Surrogate-model predictions

monoclinic ZrO2, nearest-neighbour pair of a vacant O site and the Cr_i defect by ML-predicted HSE06 (remark: shallow levels aren't counted) => location of ε(+1/0) above the valence band edge 4.02 eV
diamond, one B atom in place of a host C atom paired with an interstitial Cl atom at nearest-neighbour distance by surrogate HSE06 (remark: shallow levels aren't counted) => transition level above valence band (+1/0) 0.03 eV
α-quartz SiO2, B_Si-Cu_i complex by ML-HSE06 => binding energy associated with B_Si(-1) + Cu_i(+1) → B_Si–Cu_i(0) 1.67 eV
polar orthorhombic HfO2, nearest-neighbour pair of Zr on the Hf sublattice and B occupying one Hf site by ML-HSE06 => association energy for B_Hf(-1) + Zr_Hf(0) → B_Hf–Zr_Hf(-1) 0.1 eV
wurtzite AlN, Cl on the N sublattice immediately neighbouring the Sc-on-Al substitution by ML-estimated HSE06 (remark: shallow levels aren't counted) => transition level above valence band (+2/+1) 4.49 eV
monoclinic Ga2O3, oxygen interstitial beside strontium on the gallium site by ML-predicted HSE06 => fixed-charge binding energy (q = +1) 0.98 eV
SiGe, ordered as zinc blende (the real alloy is random), B_Ge-Na_i complex by ML-HSE06 => neutral binding energy 1.38 eV
anatase (TiO2), Na_Ti-H_i pair by ML-predicted HSE06 => binding energy (attraction positive) for Na_Ti(-1) + H_i(+1) → Na_Ti–H_i(0) 0.39 eV
wurtzite GaN, Al_Ga-As_Ga pair by ML-HSE06 (remark: shallow levels aren't counted) => transition level above valence band (+2/0) 2.47 eV
bixbyite In2O3 in Ia-3, Be at an interstitial site and a single Be interstitial on neighbouring sites by surrogate HSE06 => complex binding energy with E_F at the conduction band's bottom -0.53 eV
LaAlO3, Sb_i with charge -1, rhombohedral by ML-estimated HSE06 => migration enthalpy 0.89 eV
4H-SiC, extra, interstitial H atom beside a Co interstitial by estimated HSE06 => neutral binding energy 2.56 eV
diamond cubic Si in Fd-3m, Pd atom occupying a Si site beside a N_Si substitution by ML-estimated HSE06 => binding energy with the Fermi level at mid-gap 1.55 eV
zinc-blende BAs, N interstitial carrying total charge -3 by ML-estimated HSE06 => kinetic barrier to long-range diffusion 1.94 eV
wurtzite ZnO, P on the O sublattice paired with a single O vacancy at nearest-neighbour distance by ML-predicted HSE06 (remark: shallow levels aren't counted) => transition level above valence band (+1/-1) 2.1 eV
tungstenite (WS2) in P63/mmc, 1NN complex of Al occupying one W site with interstitial K by surrogate HSE06 => binding energy (positive if they attract) (Al_W(-1) + K_i(+1) → Al_W–K_i(0)) 0.7 eV
zinc-blende GaAs, potassium replacing a gallium atom paired with substitutional tantalum on the gallium sublattice by ML-HSE06 => E_B (neutral) 1.83 eV
cuprite (Cu2O), La on Cu's site next to interstitial Ni by surrogate HSE06 (remark: shallow levels aren't counted) => ε(+2/+1) referenced to the valence band edge 1.22 eV
germanium, interstitial Cu next to interstitial Ni by ML-HSE06 => binding energy for all-neutral constituents 0.11 eV
theta-Al2O3, Fe_Al-N_O complex by surrogate HSE06 => complex binding energy, Fe_Al(+1) + N_O(+3) → Fe_Al–N_O(+4) -0.24 eV
zinc-blende GaSb, B on Ga's site next to Ta on Ga's site by ML-HSE06 => neutral binding energy 0.04 eV
bixbyite Sc2O3, Li on Sc's site next to Zr on Sc's site by ML-HSE06 => pair binding energy at total charge -1 0.69 eV
HfSiO4 in I41/amd, +2 state of interstitial Ge, zircon-type by surrogate r2SCAN => diffusion barrier 0.66 eV
CaF2, Sc substituting Ca and migrating via a Ca vacancy carrying total charge -1, fluorite-type by ML-estimated r2SCAN => hopping barrier for long-range diffusion 2.48 eV